At the ML-r2SCAN with hybrid band edges level, monolayer MoS<sub>2</sub> covered by a-Si<sub>0.7</sub>Hf<sub>0.3</sub>O<sub>1.71</sub>N<sub>0.19</sub> (remark: a learned potential made the glass; this method failed a lab check) shows a conduction band offset of the insulator with respect to the semiconductor of 2.63 eV. At the ML-DFT (r2SCAN) level, Ni<sub>3</sub>Ir<sub>2</sub>Pt<sub>2</sub> (R-3m, no. 166) shows an incompressibility of 261 GPa. According to ML-hybrid DFT (HSE06), KNaZnIn<sub>2</sub>O<sub>5</sub> (P3m1, no. 156) has a predicted bandgap of 2.94 eV. According to ML-DFT-PBEsol, TiRuB (Cmcm) has an incompressibility of 263 GPa. According to ML-DFT (r2SCAN), CaMgSiO<sub>4</sub> (Pnma, no. 62) has an incompressibility of 113 GPa. At the ML-r2SCAN+rVV10 level, Sc3Ti2In3Se10S9 (P-1) shows a ΔH<sub>f</sub> of -1.12 eV/atom. According to ML-r2SCAN+rVV10, Mg<sub>5</sub>Tl<sub>5</sub>Sb<sub>5</sub>Te<sub>3</sub>Se<sub>2</sub> (C2, no. 5) has a G-modulus of 12.3 GPa. According to ML-DFT (r2SCAN), the (1 1 0) facet of ZnAl (P4/mmm, no. 123) has an electron work function of 4.25 eV. At the ML-DFT (r2SCAN) level, LaNiO<sub>2</sub>(O<sub>2</sub>) (P-1, no. 2) (at 300 K) shows a lattice thermal conductivity without isotope scattering of 5.9 W/mK. According to ML-r2SCAN+U, PtGeO<sub>4</sub> (I4<sub>1</sub>md, no. 109) has an incompressibility of 253 GPa. At the ML-G0W0 with spin-orbit coupling level, Hg<sub>3</sub>H(BiH<sub>4</sub>) (P2<sub>1</sub>/c, no. 14) shows a predicted bandgap of 1.47 eV. According to ML-r2SCAN+rVV10, the (1 0 1) facet of CdSc<sub>2</sub>GeAs<sub>4</sub> (I-42m, no. 121) (from the bulk band edges) has an ionization potential of 4.85 eV. According to ML-hybrid DFT (HSE06), Mo<sub>3</sub>Se<sub>4</sub>S<sub>2</sub> (P-6m2, no. 187) has an optical permittivity ε<sub>opt</sub> of 11.7. At the ML-DFT (r2SCAN) level, a-InGeS (atomic ratio In:Ge:S = 23:20:57) (remark: a learned potential made the glass) shows an ε(0) of 16.7. According to ML-DFT (r2SCAN), La<sub>15</sub>AlSi<sub>24</sub>O<sub>72</sub> (P1, no. 1) has a predicted bandgap of 4.99 eV. According to ML-DFT (r2SCAN), AlSbO<sub>4</sub> (I4<sub>1</sub>/a, no. 88) has an optical permittivity ε<sub>opt</sub> of 4.03. According to ML-r2SCAN+U, PbFeTeO<sub>6</sub> (P312, no. 149) has a valence-band hole effective mass of 1.22 m₀. According to ML-r2SCAN+rVV10, SnTe<sub>2</sub> (I-42d, no. 122) (at 300 K) has a lattice thermal conductivity without isotope scattering of 0.90 W/mK. At the ML-r2SCAN+rVV10 level, a-Nb–Lu–Si–O (14.1 at.% Nb, 10.5 at.% Lu, 8.2 at.% Si and 67.3 at.% O) (remark: a learned potential made the glass) shows a density of 5.32 g/cm3. At the ML-r2SCAN+rVV10 level, P63/mmc V2AlC(0001) on P4mm PbTiO3(100) (remark: this method failed a lab check) shows a separation work of 2.99 J/m². At the ML-DFT (r2SCAN) level, Rh<sub>3</sub>ZnP (P6<sub>3</sub>/mmc, no. 194) shows an incompressibility of 207 GPa. At the ML-r2SCAN with HSE06 band edges level, VNi2Ga on AlN(10-10) (remark: this method failed a lab check) shows an E<sub>c</sub> − E<sub>F</sub> at the interface of 2.71 eV. According to ML-r2SCAN with HSE06 band edges, a Mo contact on diamond(110) (remark: this method failed a lab check) has an E<sub>c</sub> − E<sub>F</sub> at the interface of 4.34 eV. At the ML-RPBE level, the (1 1 1) facet of ZrAuAl<sub>2</sub> (P4/mmm, no. 123) shows an adsorption energy of atomic hydrogen at the GGA-RPBE level of -0.35 eV.